{"formula": "Bi₂OS₂", "sg": "R3m, rhombohedral", "xc": "ML-r²SCAN and r²SCAN+rVV10", "high-frequency dielectric constant": 10.8}
{"formula": "Zn₈Mg₄Te₄Se₇S", "sg": "P-1, triclinic", "xc": "ML-DFT (r2SCAN)", "r2SCAN electronic dielectric constant": 5.92}
{"formula": "AgBr", "sg": "Fm-3m, cubic", "xc": "ML-hybrid DFT (HSE06)", "high-frequency dielectric constant": 4.77}
{"formula": "ZnGeSiO₅", "sg": "P2₁, monoclinic", "xc": "ML-hybrid DFT (HSE06)", "high-frequency dielectric constant": 2.88}
{"formula": "GaCaH₅", "sg": "P2₁, monoclinic", "xc": "ML-DFT (r2SCAN)", "high-frequency dielectric constant": 3.80}
{"formula": "NbFeO₄", "sg": "P2/c, monoclinic", "xc": "ML-r²SCANh", "high-frequency dielectric constant": 5.84}
{"formula": "SnMgSiO₅", "sg": "Fdd2, orthorhombic", "xc": "ML-DFT (r2SCAN)", "high-frequency dielectric constant": 3.12}
{"formula": "BaAc2O4", "sg": "I-42d", "xc": "ML-DFT (r2SCAN)", "r2SCAN electronic dielectric constant": 4.29}
{"formula": "ZnCsFrO₂", "sg": "Ibca, orthorhombic", "xc": "ML-HSE06, on the structure from r²SCAN", "high-frequency dielectric constant (HSE06)": 3.36}
{"formula": "Tl3V6Sn2BiO24", "sg": "P-1", "xc": "ML-hybrid DFT (HSE06)", "high-frequency dielectric constant": 3.92}
{"formula": "La2MgO4", "sg": "Pbcm", "xc": "ML-DFT (r2SCAN)", "high-frequency dielectric constant": 4.26}
{"formula": "Mn2Cu3SnPd3O11", "sg": "C2/c", "xc": "ML-hybrid DFT (HSE06)", "high-frequency dielectric constant": 7.05}
{"formula": "TmSc3O6", "sg": "P-1", "xc": "ML-r²SCANh", "high-frequency dielectric constant": 3.96}
{"formula": "HfCu₂K₂Se₄", "sg": "C2, monoclinic", "xc": "ML-DFT (r2SCAN)", "r2SCAN electronic dielectric constant": 5.17}
{"formula": "RaYBO4", "sg": "P212121", "xc": "ML-hybrid DFT (HSE06)", "high-frequency dielectric constant": 3.46}
{"formula": "CTiN2", "sg": "R-3m", "xc": "ML-DFT (r2SCAN)", "high-frequency dielectric constant": 11.6}
{"formula": "Bi₂O₂Te", "sg": "I4/mmm, tetragonal", "xc": "ML-DFT (r2SCAN)", "high-frequency dielectric constant": 14.1}
{"formula": "AgGa4P3Se2", "sg": "Cmc21", "xc": "ML-r²SCAN and r²SCAN+rVV10", "high-frequency dielectric constant": 9.0}
{"formula": "SrGaTaO5", "sg": "C2/c", "xc": "ML-DFT (r2SCAN)", "high-frequency dielectric constant": 3.87}
{"formula": "BaCu₂As₂O₈", "sg": "P2₁/c, monoclinic", "xc": "ML-r²SCAN and HSE06", "high-frequency dielectric constant": 3.20}
{"formula": "Cd(XeF2)(BF4)2", "sg": "P21/c", "xc": "ML-DFT (r2SCAN)", "high-frequency dielectric constant": 2.10}
{"formula": "MgGeN₂", "sg": "P4₂/m, tetragonal", "xc": "ML-hybrid DFT (HSE06)", "high-frequency dielectric constant": 4.15}
{"formula": "BeSi₄S₉", "sg": "P4₂/mnm, tetragonal", "xc": "ML-DFT (r2SCAN)", "high-frequency dielectric constant": 4.18}
{"formula": "Ni₂MgO₄", "sg": "C2/m, monoclinic", "xc": "ML-hybrid DFT (HSE06)", "high-frequency dielectric constant": 5.66}